| Crystal | Space group | Theory | Solar-weighted absorptance of an optically thick sample [%] |
|---|---|---|---|
| rhombohedral Ni3Cr3O8 | R-3m | ML-r2SCAN+U | 80 |
| Zr3Al2N | C2/c | ML-r²SCAN | 46 |
| tetragonal Sr2Pt4AuO3 | P-4m2 | ML-r²SCAN | 54 |
| hexagonal BaFe3Si2 | P63/mmc | ML-r²SCAN | 47 |
| In3GeO6 | Cmc21 | ML-r²SCAN | 69 |
| rhombohedral YZr7Ge2B3Au2 | R-3m | ML-r²SCAN | 46 |
| monoclinic Gd3Cu4As4O2 | Pc | ML-r²SCAN | 59 |
| tetragonal ScCuCoB2 | I-4m2 | ML-r²SCAN | 39 |
| Y2NbPt | P21/m | ML-r²SCAN | 42 |
| Ag2Li6Sc | Fm-3m | ML-r²SCAN | 24 |
| hexagonal Y3Ag4Ge2 | P-62m | ML-r²SCAN | 50 |
| tetragonal Co2ZnAl | P4/mmm | ML-r²SCAN | 44 |